Estimates for ideal, clean interfaces

Task: estimate the ML-r2SCAN+rVV10 result for AlPO4(10-10) on top of ZnPtF6(01-12).
Answer: ideal work of separation 1.06 J/m2

Task: estimate the ML-r2SCAN+rVV10 result for TaRu(101) on top of AuSn4(010).
Answer: ideal work of separation 2.59 J/m2